LuBaHO2 (C2/m) was studied in ML-r²SCAN, where its predicted band gap equals 3.67 eV. amorphous Si0.52Al0.4Ti0.08OxNy (N/(N+O) = 0.36) was studied in ML-r²SCAN (remark: a learned potential made the glass), where its energy of formation (E_form) equals -2.27 eV/atom. The (100) surface of Y2Ni4SnGe3 (P-4m2) was studied in ML-r²SCAN, where its surface energy γ equals 1.38 J m-2. Within ML-r2SCAN+rVV10, amorphous Sn0.55Ga0.34Zn0.11O1.72 (remark: a learned potential made the glass) is found to have a mass density (ρ) of 6.16 g cm⁻³.